{"compound": "Hg2GeO4", "space_group": "Fddd", "method": "ML-HSE06", "predicted bandgap [eV]": 2.38}
{"compound": "Zn14AlGa3O20", "space_group": "Pm", "method": "ML-HSE06", "predicted bandgap [eV]": 2.81}
{"compound": "MoCu2", "space_group": "Fddd", "method": "ML-HSE06", "predicted bandgap [eV]": 0.00}
{"compound": "Rb11Sb7Br32", "space_group": "C2", "method": "ML-DD-RSH-CAM with spin-orbit coupling", "predicted bandgap [eV]": 3.29}
{"compound": "Ca6Mg2P3Br2Cl5", "space_group": "P2_1/c", "method": "ML-HSE06", "predicted bandgap [eV]": 2.64}
{"compound": "nickel(II) orthosilicate (Ni2SiO4)", "space_group": "Imma", "method": "ML-HSE06", "predicted bandgap [eV]": 4.56}
{"compound": "C2ONSF", "space_group": "Pca2_1", "method": "ML-GW (G₀W₀@r2SCAN)", "predicted bandgap [eV]": 6.88}
{"compound": "SNAS (Sr3Al3NbSi2O14)", "method": "ML-evGW0", "predicted bandgap [eV]": 7.14}